Neural-network predictions (not simulated directly)

tetragonal Li2AgSnS4 (space group I-42m) / ML-r2SCAN meta-GGA / stiffness matrix element C33: 55 GPa
AlGeRuRh (space group P4/mmm) / ML-r2SCAN meta-GGA / stiffness matrix element C33: 375 GPa